compound & space group & case & theory & remark & transition level above valence band (0/-1) [eV] \\
\hline
Mg3(BO3)2 & Pnnm & N on O's site & ML-r²SCAN with HSE06 band edges & further charges may be stable & 3.0 \\
SiB3 & Imma & Al on Si's site & ML-HSE06 hybrid DFT & further charges may be stable & 1.1 \\
Na2MgSi & P-43m, cubic & Na-on-Mg antisite defect & ML-r²SCAN with HSE06 band edges & further charges may be stable & 0.0 \\
CaCdSe2 & R-3m & Fe on Ca's site & ML-HSE06 hybrid DFT & further charges may be stable & 2.1 \\
chalcopyrite MgGeAs2 & - & Ge-on-As antisite defect & ML-HSE06 hybrid DFT & further charges may be stable & 0.6 \\
Na3InS3 & P31m, trigonal & In monovacancy & ML-r²SCAN+rVV10 with HSE06 band edges & further charges may be stable & 1.4 \\
K5TaO5 & C2/m, monoclinic & Ta-on-K antisite defect & ML-DD-RSH-CAM & further charges may be stable & 5.6 \\
orthorhombic SrHfO3 & Pnma, orthorhombic & Zr dopant on an O site & ML-HSE06 hybrid DFT & further charges may be stable & 4.8 \\
LiSi2N3 & Cmc21 & Fe on Li's site & ML-HSE06 hybrid DFT & further charges may be stable & 5.3 \\
Ag3NbS4 & P-43m, cubic & Br dopant on a S site & ML-r²SCAN+rVV10 with HSE06 band edges & further charges may be stable & 2.1 \\
Ca2ZnO3 & Cmc2_1, orthorhombic & native O interstitial & ML-HSE06 hybrid DFT & further charges may be stable & 2.2 \\
AgIn2PSe2 & I-4m2, tetragonal & N dopant on a Se site & ML-DD-RSH-CAM & further charges may be stable & 0.6 \\
α-BaSn(PO4)2 & - & K dopant on a Ba site & ML-DD-RSH-CAM & further charges may be stable & 2.4 \\
Ga3AlN4 & Cm, monoclinic & Ca dopant on a Ga site & ML-HSE06 hybrid DFT & further charges may be stable & 0.6 \\
Cu2HgIn2S5 & Cm & Li on Hg's site & ML-HSE06 hybrid DFT & further charges may be stable & 0.1 \\
Sr3Ga2P4 & Pnnm, orthorhombic & P monovacancy & ML-DD-RSH-CAM & further charges may be stable & 1.1 \\